compound; symmetry; theory; elastic constant (C12) [GPa]
Ba3STi2O9; C2/m; ML-r²SCAN+U; 79